{"formula": "Mg3ZnTe4", "sg": "I-42m", "case": "substitutional Al on the Zn site", "xc": "an ML model of the study of a defect (r2SCAN+rVV10, against HSE06's band edges, with one trapped carrier's self-interaction removed)", "remark": "further charges may be stable", "ΔHf of the defect at EF = E_VBM + Eg/2 in its most favorable growth limit [eV]": 0.0}
{"formula": "LaCuS2", "sg": "P2_1/c", "case": "substitutional O on the S site, in the growth regime where the defect forms most readily", "xc": "ML-r2SCAN with HSE06 band edges", "remark": "further charges may be stable", "ΔHf (EF = E_VBM + Eg/2) [eV]": 1.4}
{"formula": "LiGaS2", "sg": "Pna21", "case": "Ga vacancy, in the growth that favours it most", "xc": "ML-r2SCAN with HSE06 band edges", "remark": "further charges may be stable", "ΔHf (EF = E_VBM + Eg/2) [eV]": 2.5}
{"formula": "molybdenum sulfoselenide", "sg": "P6_3mc", "case": "substitutional Ge on the Se site, in the growth regime where the defect forms most readily", "xc": "ML-r2SCAN+rVV10 with HSE06 band edges", "remark": "further charges may be stable", "ΔHf (EF = E_VBM + Eg/2) [eV]": 1.4}
{"formula": "ScVO4", "sg": "I41/a", "case": "Nb on V's site, in the growth that favours it most", "xc": "ML-r2SCAN with HSE06 band edges", "remark": "further charges may be stable", "ΔHf (EF = E_VBM + Eg/2) [eV]": 1.0}
{"formula": "TlAgCd2S4", "sg": "Pmn2_1", "case": "Ba in an interstitial position", "xc": "an ML model of the study of a defect (r2SCAN+rVV10, against HSE06's band edges)", "remark": "further charges may be stable", "ΔHf of the defect at EF = E_VBM + Eg/2 in its most favorable growth limit [eV]": 2.0}
{"formula": "KCuS", "sg": "Pnma", "case": "substitutional La on the K site, in the growth regime where the defect forms most readily", "xc": "ML-r2SCAN+rVV10 with HSE06 band edges", "remark": "further charges may be stable", "ΔHf (EF = E_VBM + Eg/2) [eV]": 3.1}
{"formula": "InAlN2", "sg": "Pmc21", "case": "Ni on Al's site", "xc": "an ML model of the study of a defect (r2SCAN, against HSE06's band edges, with one trapped carrier's self-interaction removed)", "remark": "further charges may be stable", "ΔHf of the defect at EF = E_VBM + Eg/2 in its most favorable growth limit [eV]": 2.6}
{"formula": "ScTaO4", "sg": "P2/c", "case": "Cl on O's site", "xc": "an ML model of the study of a defect (r2SCAN, against HSE06's band edges)", "remark": "further charges may be stable", "ΔHf of the defect at EF = E_VBM + Eg/2 in its most favorable growth limit [eV]": 0.9}
{"formula": "Ti2Sn3O10", "sg": "Cmm2", "case": "F on O's site", "xc": "an ML model of the study of a defect (r2SCAN, against HSE06's band edges)", "remark": "further charges may be stable", "ΔHf of the defect at EF = E_VBM + Eg/2 in its most favorable growth limit [eV]": -0.9}
{"formula": "Y2Mg3P4", "sg": "R-3m", "case": "Cr on Y's site, in the growth that favours it most", "xc": "ML-r2SCAN+rVV10 with HSE06 band edges", "remark": "further charges may be stable", "ΔHf (EF = E_VBM + Eg/2) [eV]": 1.3}
{"formula": "Al4SbP3", "sg": "P-43m", "case": "missing Al atom, in the growth regime where the defect forms most readily", "xc": "ML-r2SCAN+rVV10 with HSE06 band edges", "remark": "further charges may be stable", "ΔHf (EF = E_VBM + Eg/2) [eV]": 3.6}
{"formula": "LiCu3Ga4S8", "sg": "P-4", "case": "antisite Li on the Cu sublattice, in the growth regime where the defect forms most readily", "xc": "ML-r2SCAN+rVV10 with HSE06 band edges", "remark": "further charges may be stable", "ΔHf (EF = E_VBM + Eg/2) [eV]": 0.0}
{"formula": "InAl7As8", "sg": "F-43m", "case": "native As interstitial, in the growth regime where the defect forms most readily", "xc": "ML-r2SCAN with HSE06 band edges", "remark": "further charges may be stable", "ΔHf (EF = E_VBM + Eg/2) [eV]": 3.3}
{"formula": "Ge7Si25", "sg": "P1", "case": "substitutional As on the Ge site, in the growth regime where the defect forms most readily", "xc": "ML-r2SCAN with HSE06 band edges", "remark": "further charges may be stable", "ΔHf (EF = E_VBM + Eg/2) [eV]": 0.4}
{"formula": "neodymium aluminum oxide", "sg": "I4/mcm", "case": "H in an interstitial position", "xc": "an ML model of the study of a defect (r2SCAN, against HSE06's band edges, with one trapped carrier's self-interaction removed)", "remark": "further charges may be stable", "ΔHf of the defect at EF = E_VBM + Eg/2 in its most favorable growth limit [eV]": 1.9}
{"formula": "CdBe4Te5", "sg": "I-4m2", "case": "As on Te's site", "xc": "an ML model of the study of a defect (r2SCAN+rVV10, against HSE06's band edges)", "remark": "further charges may be stable", "ΔHf of the defect at EF = E_VBM + Eg/2 in its most favorable growth limit [eV]": -0.2}
{"formula": "Cu2MgSiSe3S", "sg": "Cm", "case": "Al on Si's site, in the growth that favours it most", "xc": "ML-r2SCAN with HSE06 band edges", "remark": "further charges may be stable", "ΔHf (EF = E_VBM + Eg/2) [eV]": 0.0}
{"formula": "Cs2Sr2S3", "sg": "R-3m", "case": "native Cs interstitial, in the growth regime where the defect forms most readily", "xc": "ML-r2SCAN+rVV10 with HSE06 band edges", "remark": "further charges may be stable", "ΔHf (EF = E_VBM + Eg/2) [eV]": 0.7}
{"formula": "MgGe2", "sg": "P4_32_12", "case": "substitutional Sb on the Ge site", "xc": "an ML model of the study of a defect (r2SCAN, against HSE06's band edges)", "remark": "further charges may be stable", "ΔHf of the defect at EF = E_VBM + Eg/2 in its most favorable growth limit [eV]": 0.7}
{"formula": "ZnZrNb2O8", "sg": "P2", "case": "Mg on Zn's site, in the growth that favours it most", "xc": "ML-r2SCAN with HSE06 band edges", "remark": "further charges may be stable", "ΔHf (EF = E_VBM + Eg/2) [eV]": 0.0}
{"formula": "SrAs8S14", "sg": "P4_2/nmc", "case": "Zn in an interstitial position", "xc": "an ML model of the study of a defect (r2SCAN, against HSE06's band edges)", "remark": "further charges may be stable", "ΔHf of the defect at EF = E_VBM + Eg/2 in its most favorable growth limit [eV]": 1.7}
{"formula": "C2H6O2", "sg": "P2_12_12_1", "case": "Ni in an interstitial position", "xc": "an ML model of the study of a defect (r2SCAN, against HSE06's band edges)", "remark": "further charges may be stable", "ΔHf of the defect at EF = E_VBM + Eg/2 in its most favorable growth limit [eV]": 3.4}
{"formula": "CrGeTeO8", "sg": "C222_1", "case": "substitutional F on the Te site, in the growth regime where the defect forms most readily", "xc": "ML-r2SCAN+rVV10 with HSE06 band edges", "remark": "further charges may be stable", "ΔHf (EF = E_VBM + Eg/2) [eV]": 6.0}
{"formula": "In7AlSb8", "sg": "F-43m", "case": "substitutional N on the Sb site", "xc": "an ML model of the study of a defect (r2SCAN+rVV10, against HSE06's band edges)", "remark": "further charges may be stable", "ΔHf of the defect at EF = E_VBM + Eg/2 in its most favorable growth limit [eV]": 3.7}
{"formula": "CsGaSb4", "sg": "Fmm2", "case": "B in an interstitial position", "xc": "an ML model of the study of a defect (r2SCAN+rVV10, against HSE06's band edges)", "remark": "further charges may be stable", "ΔHf of the defect at EF = E_VBM + Eg/2 in its most favorable growth limit [eV]": 2.8}
{"formula": "Sr2TiO3F2", "sg": "P4/nmm", "case": "S on F's site, in the growth that favours it most", "xc": "ML-r2SCAN with HSE06 band edges", "remark": "further charges may be stable", "ΔHf (EF = E_VBM + Eg/2) [eV]": 1.4}
{"formula": "Cu2HgGeTeS3", "sg": "Cm", "case": "Nb on Cu's site", "xc": "an ML model of the study of a defect (r2SCAN, against HSE06's band edges)", "remark": "further charges may be stable", "ΔHf of the defect at EF = E_VBM + Eg/2 in its most favorable growth limit [eV]": 2.7}
{"formula": "KTlCr2O8", "sg": "P-3", "case": "substitutional P on the Cr site, in the growth regime where the defect forms most readily", "xc": "ML-r2SCAN with HSE06 band edges", "remark": "further charges may be stable", "ΔHf (EF = E_VBM + Eg/2) [eV]": 1.5}
{"formula": "BaTiO3", "sg": "C2221", "case": "Ta on Ti's site, in the growth that favours it most", "xc": "ML-r2SCAN with HSE06 band edges", "remark": "further charges may be stable", "ΔHf (EF = E_VBM + Eg/2) [eV]": -1.4}
{"formula": "BaLu2Se4", "sg": "Pnma", "case": "native Lu interstitial, in the growth regime where the defect forms most readily", "xc": "ML-r2SCAN with HSE06 band edges", "remark": "further charges may be stable", "ΔHf (EF = E_VBM + Eg/2) [eV]": 1.3}
{"formula": "K2GaAlTe4", "sg": "I-4", "case": "antisite Al on the Te sublattice, in the growth regime where the defect forms most readily", "xc": "ML-r2SCAN+rVV10 with HSE06 band edges", "remark": "further charges may be stable", "ΔHf (EF = E_VBM + Eg/2) [eV]": 3.0}